- I41/a SrMoO4(112) on Fm-3m Co(111): ML-r2SCAN+rVV10 (remark: this method failed a lab check) interface separation energy 1.29 J m⁻²